# Predictions of a model fitted to DFT (not calculations)

compound  symmetry  functional  shear elastic modulus [GPa]
Ho2CoSi2  C2/m  ML-DFT-r2SCAN  72